A fitted model's guesses for materials that may not exist:

Calculations on ordered Cs0.5Rb0.25K0.25I (P2/m) with ML-r2SCAN+rVV10 shifted to the HSE06 gap yield an onset of direct absorption at 1 per μm of 4.92 eV.

With ML-r2SCAN+rVV10 shifted to the HSE06 gap, we obtain for IrOBr2 (Immm) an onset of direct absorption at 1 per μm of 1.06 eV.